Properties predicted by machine learning for real and hypothetical materials (not first-principles results)

Nb₄SrBaO₁₂ in P1̄ by ML-HSE06, on the structure from r2SCAN -> HSE06 electronic dielectric constant 4.26
Bi₂BaS₄ in P6̄ by ML-HSE06 -> ε_inf 8.6
Ga₂AlLi₃Rb₆F₁₈ in Fm3̄m by ML-r²SCAN -> electronic part of the relative permittivity at the r²SCAN level 2.08
MnMg₂O₄ in Cmmm by ML-HSE06 -> ε_inf 3.88
InAgCdSe₃ in Cmcm by ML-r²SCAN -> electronic part of the relative permittivity at the r²SCAN level 10.3
Nd₂O₅C in Cmcm by ML-r²SCAN -> electronic part of the relative permittivity at the r²SCAN level 3.58
Ti₃Zr₃Te₂O₁₆ in P1 by ML-r2SCAN and HSE06 -> ε_inf 4.70
In₂MgTe₂S₂ in R3̄m by ML-r²SCAN -> electronic part of the relative permittivity at the r²SCAN level 6.61